Values estimated by a neural network (not first-principles results)

With ML-r2SCAN+U, we obtain for Mn2InF5 (P21) an electron band mass of 0.94 m_e.
Calculations on the (100) surface of cubic gadolinium disilicate (Fd-3m) with ML-r²SCAN yield a surface energy γ of 1.33 J m⁻².
With ML-r2SCAN with hybrid band edges, we obtain for the a-Ga<sub>0.9</sub>Ti<sub>0.1</sub>O<sub>1.13</sub>N<sub>0.28</sub>/GaN insulator-semiconductor interface (remark: a learned potential made the glass; this method failed a lab check) a conduction band offset (Ga<sub>0.9</sub>Ti<sub>0.1</sub>O<sub>1.13</sub>N<sub>0.28</sub> relative to GaN) of 0.38 eV.
Calculations on monoclinic Ta<sub>6</sub>S (10-1)/triclinic CaGe<sub>2</sub>O<sub>5</sub> (100) with ML-r2SCAN+rVV10 with HSE06 band edges (remark: this method failed a lab check) yield an electron injection barrier of 0.73 eV.
With ML-r2SCAN+rVV10 with HSE06 band edges, we obtain for Cmc21 Cs2S3(110) on P63mc AlN(10-10) a VBO (Cs<sub>2</sub>S<sub>3</sub> relative to AlN) of 1.55 eV.
Calculations on tetragonal RbLa<sub>5</sub>YPSe<sub>14</sub> (I-4) (T = 300 K) with ML-r2SCAN+rVV10 yield a k<sub>L</sub> (no isotope scattering) of 0.75 W m-1 K-1.
With ML-r2SCAN+rVV10, we obtain for the (11-22) surface of hexagonal CaTe<sub>5</sub> (P6/mmm) a workfunction of 4.75 eV.
Calculations on La6Ag2C (P21/c) with ML-r²SCAN yield a formation energy from the elements of -0.19 eV atom⁻¹.
With ML-r²SCAN, we obtain for tetragonal Zn<sub>6</sub>Bi<sub>2</sub>SbPt<sub>9</sub> (P4<sub>2</sub>/mnm) a formation energy from the elements of -0.41 eV atom⁻¹.
With ML-r2SCAN with hybrid band edges, we obtain for the a-Ta<sub>0.9</sub>Al<sub>0.1</sub>O<sub>2.4</sub>/InP insulator-semiconductor interface (remark: a learned potential made the glass; this method failed a lab check) a conduction band offset (Ta<sub>0.9</sub>Al<sub>0.1</sub>O<sub>2.4</sub> relative to InP) of 1.90 eV.
With ML-r²SCAN, we obtain for monoclinic K<sub>4</sub>Nb<sub>2</sub>S<sub>11</sub> (C2) a B<sub>0</sub> of 15.1 GPa.
With ML-r2SCAN+rVV10, we obtain for ML ZrSe<sub>3</sub> on a RhTe<sub>2</sub> electrode a work of adhesion W<sub>adh</sub> for rigid separation of 0.34 J m⁻².
With ML-r²SCAN, we obtain for cubic CsW<sub>4</sub>O<sub>12</sub> (Im-3m) an estimated band gap E<sub>g</sub> of 0.00 eV.
With ML-r²SCAN, we obtain for the MgCo–a-ZrO<sub>2</sub> interface (remark: a learned potential made the glass) a work of adhesion W<sub>ad</sub> for rigid separation of 1.97 J m⁻².
With ML-r2SCAN+rVV10, we obtain for orthorhombic KGaSb<sub>4</sub> (Pnma) (temperature: 300) a Tr(κ<sub>L</sub>)/3 of the isotopically pure material at 300 K (BTE, r2SCAN functional) of 1.69 W m-1 K-1.
With ML-r2SCAN with HSE06 band edges, we obtain for a ScNi/β-Ga<sub>2</sub>O<sub>3</sub> (100) Schottky junction (remark: this method failed a lab check) an electron injection barrier of -0.02 eV.